orthorhombic MgFe4As2 in Pnnm
functional: ML-DFT-r2SCAN
shear modulus G: 45.1 GPa

Y8Te4S2O in Pmc21
functional: ML-r²SCAN+rVV10
shear modulus G: 41.8 GPa

orthorhombic Li7PaAuO7 in C222
functional: ML-DFT-r2SCAN
shear modulus G: 37.4 GPa

hexagonal KGaAl2SnP4 in P6_3mc
functional: ML-r²SCAN+rVV10
shear modulus G: 37.1 GPa

monoclinic Mo2O6·H2O in Cm
functional: ML-DFT-r2SCAN
shear modulus G: 25.9 GPa

orthorhombic Fe2YBO6 in Pna2_1
functional: ML-r²SCAN+U
shear modulus G: 78 GPa

tetragonal Zn(BF4)2 (zinc tetrafluoroborate) in I-4m2
functional: ML-DFT-r2SCAN
shear modulus G: 8.6 GPa

monoclinic SrRuSi2 in P2_1/m
functional: ML-DFT-r2SCAN
shear modulus G: 57 GPa